# Output of a DFT surrogate for materials that may not exist (not calculations)

[ML-r²SCAN+rVV10] Cu(110)/single-layer MoSe2: unrelaxed work of separation = 1.0 J/m²